Estimated by a model fitted to DFT

compound; symmetry; case; theory; remark; charge-state transition level (2-/4-) referenced to the VBM [eV]
HfO2; Pca21; Li on Hf's site next to Sc on Hf's site; surrogate HSE06; shallow levels aren't counted; 1.99